Surrogate-model predictions

α-aluminum(III) oxide, H-Sr pair (H_i–Sr_Al) / ML-predicted HSE06 hybrid DFT / E_bind (EF at the CBM, positive = bound): -0.14 eV